Surrogate-model predictions

[ML-r²SCAN+rVV10] spinel ZnCr₂O₄(100) with a cubic ThN(100) overlayer (remark: this method failed a lab check: work of separation): ideal work of separation (W_sep) = 3.3 J/m^2
[ML-r²SCAN+rVV10] cubic Nb₃Pt(111) with a β-W(111) overlayer: ideal work of separation (W_sep) = 6.4 J/m^2
[ML-r²SCAN+rVV10] hexagonal AlN(112̄0) with an orthorhombic Si₂N₂O(100) overlayer: ideal work of separation (W_sep) = 2.7 J/m^2
[ML-r²SCAN+rVV10] hexagonal WSe₂(0001) with a tetragonal Ti₄O₅(101) overlayer (remark: this method failed a lab check: work of separation): ideal work of separation (W_sep) = 1.1 J/m^2
[ML-r²SCAN+rVV10] ε-Cu₁₅Si₄(100) with a hexagonal Ru(0001) overlayer: ideal work of separation (W_sep) = 3.9 J/m^2
[ML-r²SCAN+rVV10] hexagonal AuSn(101̄0) with an orthorhombic NbB(001) overlayer: ideal work of separation (W_sep) = 2.5 J/m^2
[ML-r²SCAN+rVV10] Pm-3m NbRh3(110) on Cmcm HfGe2(001): ideal work of separation (W_sep) = 3.7 J/m^2
[ML-r²SCAN+rVV10] trigonal TiSe₂(0001) with a cubic ScPd₃(111) overlayer: ideal work of separation (W_sep) = 1.5 J/m^2
[ML-r²SCAN+rVV10] Fd-3m LaMg2(110) on R-3m Y2C(0001): ideal work of separation (W_sep) = 1.6 J/m^2
[ML-r²SCAN+rVV10] rhombohedral Pt₂Te₃(0001) with a TiSi₂(001) (Cmcm) overlayer: ideal work of separation (W_sep) = 0.9 J/m^2
[ML-r²SCAN+rVV10] orthorhombic ScGe(001) with an antiperovskite Ti₃AlC(100) overlayer: ideal work of separation (W_sep) = 2.8 J/m^2
[ML-r²SCAN+rVV10] CsCl-type NdHg(100) with an orthorhombic CrB(010) overlayer: ideal work of separation (W_sep) = 3.6 J/m^2
[ML-r²SCAN+rVV10] tetragonal Pr₂O₂Te(103) with a cubic YbHg(110) overlayer (remark: this method failed a lab check: work of separation): ideal work of separation (W_sep) = 1.2 J/m^2
[ML-r²SCAN+rVV10] rock-salt ThP(100) with a hexagonal Cr₂AlC(0001) overlayer: ideal work of separation (W_sep) = 3.1 J/m^2
[ML-r²SCAN+rVV10] rhombohedral MgCN₂(011̄2) with a monoclinic HfO₂(101̄) overlayer: ideal work of separation (W_sep) = 1.5 J/m^2
[ML-r²SCAN+rVV10] Pm-3m ThRh3(110) on I-42d SiO2(100) (remark: this method failed a lab check: work of separation): ideal work of separation (W_sep) = 2.7 J/m^2